# Approximate values from a learned model for materials that may not exist

Ta6N5 (P3112), (2-1-14) surface / ML-RPBE / energy of nitrogen adsorption with the revised Perdew–Burke–Ernzerhof (RPBE) functional: -2.14 eV